Surrogate-model predictions

crystal & space group & system & method & remark & result \\
\hline
Hf0.5Zr0.5O2 in hafnia's polar orthorhombic form, with Hf and Zr in alternate (001) planes & - & interstitial Bi atom, q = +3 & ML-predicted HSE06 & - & rate-limiting migration barrier 1.97 eV \\
Si-I & - & niobium substituting for silicon paired with a manganese interstitial & ML-predicted HSE06 & - & binding energy (positive if they attract) (Fermi level at the valence band's top) -0.16 eV \\
HfO2 & Pca21 & N_O-Sc_Hf pair & estimated HSE06 & shallow levels aren't counted & position of the 0/-1 level above the VBM 2.19 eV \\
A-La2O3 & - & Fe_i-Li_i pair & estimated HSE06 & shallow levels aren't counted & transition level below conduction band (+5/+4) 4.54 eV \\
β-Si3N4 & - & Li on Si's site next to Sr on Si's site & estimated HSE06 & - & binding energy (positive if they attract) (Fermi level at the valence band's top) 2.56 eV \\
ZrSiO4 & I41/amd & complex of an indium atom occupying a silicon site and a Sc_Si substitution & estimated HSE06 & - & charge-conserving binding energy for In_Si(0) + Sc_Si(0) → In_Si–Sc_Si(0) 0.31 eV \\
α-quartz GeO2 & - & nearest-neighbor pair of a Fe_i interstitial and Mg replacing a Ge atom & ML-estimated HSE06 & - & binding energy with the Fermi level at the conduction band's bottom 0.72 eV \\
AlAs & F-43m & He interstitial with charge 0, zinc-blende & ML-HSE06 & - & migration energy 0.85 eV \\
α-Al2O3 & - & Be_Al-C_Al pair & ML-estimated HSE06 & - & energy released by the reaction Be_Al(+1) + C_Al(+1) → Be_Al–C_Al(+2) 1.14 eV \\
m-ZrO2 & - & complex of substitutional Na on the Zr sublattice and the O vacancy & estimated HSE06 & - & binding energy (positive if they attract) (Na_Zr(-3) + v_O(+1) → Na_Zr–v_O(-2)) 1.26 eV \\
4H-SiC & - & nearest-neighbor pair of palladium replacing a carbon atom and arsenic at a silicon site & ML-estimated HSE06 & - & binding energy of the complex formed via As_Si(+1) + Pd_C(-2) → As_Si–Pd_C(-1) 1.65 eV \\
sinoite (Si2N2O) & - & Mn on Si's site next to interstitial H & estimated HSE06 & shallow levels aren't counted & position of the 0/-1 level above the VBM 3.03 eV \\